A fitted model's guesses for known or invented materials (not simulated directly).

We ran ML-r2SCAN+rVV10 on TaH4C8O6 in P-1 and found that its F_vib(50 K) is 167.1 meV per atom.
We ran ML-HSE06 hybrid DFT on BiCl2KMoO4 in P1 and found that its reflectivity below the band gap is 0.087.
When Bi2O6Se in Ccce is calculated with ML-r2SCAN meta-GGA, the energy offset between the first and second valence bands is 0.037 eV.
When AuCuNbSi2 in I-4m2 is calculated with ML-r2SCAN meta-GGA, the atomization energy per atom with SOC is 4.86 eV/atom.